Estimates for ideal, clean interfaces

Fddd TiSi2(010) on P63/mmc WS2(0001); surrogate r²SCAN+rVV10 (remark: this method failed a lab check: work of separation); interfacial work of separation 0.42 J/m^2
Hf(0001)/Mo3Si(110) junction; surrogate r²SCAN+rVV10; interfacial work of separation 4.49 J/m^2
P43212 ZnP2(001) on P63mc AlN(10-10); surrogate r²SCAN+rVV10; interfacial work of separation 1.67 J/m^2
VN(100)/triclinic HfZrO4(110) [baddeleyite (110)] junction; surrogate r²SCAN+rVV10 (remark: this method failed a lab check: work of separation); interfacial work of separation 1.52 J/m^2
TaSb2(20-1)/Ti2O(01-11) junction; surrogate r²SCAN+rVV10; interfacial work of separation 2.32 J/m^2
Au(111)/V6Si5(011) junction; surrogate r²SCAN+rVV10; interfacial work of separation 2.78 J/m^2
Co2B(101)/V3Ge(110) junction; surrogate r²SCAN+rVV10; interfacial work of separation 5.67 J/m^2
P-3m1 Ti2O(0001) on Pm-3m Pd3Sn(111); surrogate r²SCAN+rVV10; interfacial work of separation 4.69 J/m^2
Pmmn CuTe(001) on P21/m TaS3(10-1); surrogate r²SCAN+rVV10; interfacial work of separation 0.24 J/m^2
MgCu2(111)/TiSe2(0001) junction; surrogate r²SCAN+rVV10; interfacial work of separation 1.24 J/m^2
Y3Ge5(011)/AlGaAs2(001) [zincblende (100)] junction; surrogate r²SCAN+rVV10 (remark: this method failed a lab check: work of separation); interfacial work of separation 1.43 J/m^2
TiO2(112) (I41/amd)/Cu2ZnGeS4(001) junction; surrogate r²SCAN+rVV10; interfacial work of separation 0.53 J/m^2